According to ML-r2SCAN+rVV10 with HSE06 band edges, Pm3̄m Pd₃Sn(110)/R3̄ MgTiO₃(101̄4) (remark: this method failed a lab check) has an n-type Schottky barrier of 1.25 eV.
At the ML-r2SCAN level, the (20-1) surface of Na2MnS3 (C2/m) (from the bulk band edges) shows a VBM depth below vacuum of 4.76 eV.
According to ML-PBEsol, the (110) surface of K2Mo2O7 (C2/m) has a surface formation energy of 0.15 J/m².
At the ML-r2SCAN+rVV10 level, the NiBiO₂Br(100) surface (P4mm, tetragonal) shows a surface formation energy of 0.85 J/m².
According to ML-HSE06, Li4ZnCdSn2S8 (P-4) has a predicted E_gap of 3.27 eV.
At the ML model of the study of a defect (r2SCAN+rVV10, against HSE06's band edges, with one trapped carrier's self-interaction removed) level, P on Si's site in Ba3SiS5 (Pnma) (remark: further charges may be stable) shows a defect formation energy (DFE) with E_F at the center of the band gap, under defect-favoring growth conditions of 0.34 eV.
At the ML-r2SCAN+rVV10 level, the Ag₂HfP₂O₈(0001) surface (P3̄, trigonal) shows a VBM depth below vacuum of 6.51 eV.
According to ML-r2SCAN, a-HfO₂ with a crystalline Ti₃V metal gate, with 7 O/nm² at the interface (remark: a learned potential made the glass) has an unrelaxed work of separation of 3.51 J/m².